# ML estimates for real and hypothetical materials (not simulated directly)

| Compound | Symmetry | Method | Lowest plasmon frequency [eV] |
|---|---|---|---|
| Ba2Au4Sn3Bi | P-4m2 | ML-r²SCAN | 10.9 |
| Sc3RhGa3Si2 | P-62m | ML-r²SCAN | 15.9 |
| Cu4ScGe | F-43m | ML-r²SCAN | 14.9 |
| Pr2Y2Co2BiIr7 | Immm | ML-r²SCAN | 13.4 |
| La3NI3 | I4132 | ML-r2SCAN+rVV10 | 11.5 |
| Cu4Ga3Sn3 | P3m1 | ML-r²SCAN | 14.1 |
| SrScAuZn2 | Imm2 | ML-r²SCAN | 11.3 |
| Mg4Ni2CoGa | P-6m2 | ML-r²SCAN | 13.5 |
| La4IrGa12 | Im-3m | ML-r²SCAN | 13.7 |
| SrPdCu4 | P-6m2 | ML-r²SCAN | 7.3 |
| Sr2Pd3Al5 | Ibam | ML-r²SCAN | 12.8 |
| Ti4Ir3Al | Fmmm | ML-r²SCAN | 14.8 |
| La2PtGa3 | Cm | ML-r²SCAN | 13.1 |
| Pd8AlTe2 | C2/m | ML-r²SCAN | 15.4 |
| BaCuBiSb | I4/mmm | ML-r2SCAN+rVV10 | 10.0 |
| HfPdPtAl | F-43m | ML-r²SCAN | 15.1 |
| Y10Bi3Sb3 | P-3m1 | ML-r2SCAN+rVV10 | 14.6 |
| Sr3NiCu2 | C2/m | ML-r²SCAN | 6.9 |
| Zr2CuGe4 | Cmcm | ML-r²SCAN | 17.8 |
| La2AlZn2BiRhAu2 | I-4m2 | ML-r²SCAN | 12.3 |
| La3FeCu2In3 | P-62m | ML-r²SCAN | 12.2 |
| Ni4Pd2Pt3 | C2/m | ML-r²SCAN | 19.9 |
| Sr2Ac2Bi2P | I4/mmm | ML-r2SCAN+rVV10 | 10.2 |
| CaMgZrSn | P4/mmm | ML-r²SCAN | 13.2 |
| Zr2MnGa | P4/mmm | ML-r²SCAN | 15.9 |
| Mg3V2Cu9Au2 | Pmmn | ML-r²SCAN | 12.2 |
| Li2AlVWAu | Pmmm | ML-r²SCAN | 15.3 |
| Al7Ga6Ru9Au2 | P-3m1 | ML-r²SCAN | 20.4 |
| IrCu2Li | P4/mmm | ML-r²SCAN | 13.9 |
| Sr2Mg4Co3In | P-4m2 | ML-r²SCAN | 10.8 |
| Sr4La4Si7Ge | Cmcm | ML-r²SCAN | 12.8 |
| PtNiSb | P21/c | ML-r²SCAN | 17.2 |